Estimated by a model fitted to DFT

Q: What does estimated r²SCAN+rVV10 give for Ba<sub>2</sub>ZnAs<sub>2</sub> (010) covered by Ta<sub>4</sub>N<sub>5</sub> (100) (remark: this method failed a lab check: work of separation)?
A: The work of separation is 1.1 J m⁻².

Q: What does estimated r²SCAN+rVV10 give for R-3m B6P(01-12) on Pmc21 AlInN2(100) [wurtzite (11-20)]?
A: The work of separation is 3.5 J m⁻².

Task: estimate the estimated r²SCAN+rVV10 result for Ta<sub>2</sub>Si (112) covered by LuRh<sub>2</sub> (111).
Answer: work of separation 5.6 J m⁻²

Q: What does estimated r²SCAN+rVV10 give for NaCl (110) covered by orthorhombic BaTiO<sub>3</sub> (010)?
A: The work of separation is 1 J m⁻².

Q: What does estimated r²SCAN+rVV10 give for trigonal Si<sub>3</sub>N<sub>4</sub> (10-10) covered by WC (10-11) (remark: this method failed a lab check: work of separation)?
A: The work of separation is 3.2 J m⁻².

Task: estimate the estimated r²SCAN+rVV10 result for Lu (0001) covered by Nb<sub>6</sub>C<sub>5</sub> (11-1).
Answer: work of separation 3.9 J m⁻²

Task: estimate the estimated r²SCAN+rVV10 result for NbO (100) covered by TaAs<sub>2</sub> (10-1).
Answer: work of separation 2.6 J m⁻²

Q: What does estimated r²SCAN+rVV10 give for CaMg<sub>2</sub>As<sub>2</sub> (10-11) covered by Al (110) (remark: this method failed a lab check: work of separation)?
A: The work of separation is 0.9 J m⁻².

Q: What does estimated r²SCAN+rVV10 give for Ba<sub>2</sub>ZnAs<sub>2</sub> (010) covered by Os (0001) (remark: this method failed a lab check: work of separation)?
A: The work of separation is 1.5 J m⁻².

Task: estimate the estimated r²SCAN+rVV10 result for ZnSe (100) covered by AgCuS (010).
Answer: work of separation 0.5 J m⁻²

Q: What does estimated r²SCAN+rVV10 give for ilmenite-type CaSnO<sub>3</sub> (0001) covered by ScAl<sub>3</sub> (100) (remark: this method failed a lab check: work of separation)?
A: The work of separation is 0.7 J m⁻².

Task: estimate the estimated r²SCAN+rVV10 result for I4/mcm CuAl2(101) on I-42d AgInTe2(110) (remark: this method failed a lab check: work of separation).
Answer: work of separation 1 J m⁻²

Task: estimate the estimated r²SCAN+rVV10 result for Pm-3m TiIr3(111) on I4/mcm Hf2Si(001).
Answer: work of separation 5.2 J m⁻²

Q: What does estimated r²SCAN+rVV10 give for Pm-3m HoMg(100) on I4/mmm Dy2O2Te(102) (remark: this method failed a lab check: work of separation)?
A: The work of separation is 1.8 J m⁻².

Q: What does estimated r²SCAN+rVV10 give for La<sub>2</sub>O<sub>2</sub>Te (103) covered by InP (110)?
A: The work of separation is 0.7 J m⁻².

Q: What does estimated r²SCAN+rVV10 give for GdNbO<sub>4</sub> (010) covered by SrZnF<sub>4</sub> (112)?
A: The work of separation is 1.5 J m⁻².

Q: What does estimated r²SCAN+rVV10 give for VTc (111) covered by VIr<sub>3</sub> (100)?
A: The work of separation is 5.4 J m⁻².

Task: estimate the estimated r²SCAN+rVV10 result for Mo<sub>3</sub>B<sub>2</sub> (100) covered by cubic TaN (100).
Answer: work of separation 5 J m⁻²

Task: estimate the estimated r²SCAN+rVV10 result for Cs (111) covered by PdAs<sub>2</sub> (111).
Answer: work of separation 1.3 J m⁻²

Q: What does estimated r²SCAN+rVV10 give for Th<sub>3</sub>P<sub>4</sub> (110) covered by RbI (100)?
A: The work of separation is 0.3 J m⁻².

Q: What does estimated r²SCAN+rVV10 give for CoSi (100) covered by YGe<sub>3</sub> (010)?
A: The work of separation is 2.8 J m⁻².

Q: What does estimated r²SCAN+rVV10 give for Ba<sub>3</sub>In<sub>2</sub>O<sub>6</sub> (001) covered by Mo<sub>3</sub>Al<sub>2</sub>C (100) (remark: this method failed a lab check: work of separation)?
A: The work of separation is 1.5 J m⁻².

Task: estimate the estimated r²SCAN+rVV10 result for Im-3m Na(100) on Pnma PtGe(011).
Answer: work of separation 1.5 J m⁻²

Q: What does estimated r²SCAN+rVV10 give for Y(0001) on TiAl-ended Ti3AlC(001) (antiperovskite structure) (remark: this method has passed no lab check, and failed one on pairs that react)?
A: The work of separation is 2.5 J m⁻².